Machine-learning estimates, not calculations

Task: estimate the estimated HSE06 result for the Na interstitial with Ag on the Si sublattice as its nearest neighbour in diamond cubic Si (Fd-3m).
Answer: charge-conserving binding energy for Ag_Si(-1) + Na_i(+1) → Ag_Si–Na_i(0) 0.79 eV

Q: What does estimated HSE06 give for substitutional calcium on the hafnium sublattice paired with scandium at a hafnium site in HfO2 (Pca21)?
A: The defect-pair binding energy for Ca_Hf(0) + Sc_Hf(-1) → Ca_Hf–Sc_Hf(-1) is 0.5 eV.

Q: What does estimated HSE06 give for an Al-on-Zr substitution adjacent to vanadium in an interstitial position in monoclinic zirconia?
A: The pair binding energy (positive if bound) for Fermi level in the middle of the gap is 1.44 eV.

Q: What does ML-HSE06 give for the Mg-on-Si substitution next to Si occupying one C site in 4H-SiC (P63mc)?
A: The complex binding energy, Mg_Si(-1) + Si_C(0) → Mg_Si–Si_C(-1) is 0.72 eV.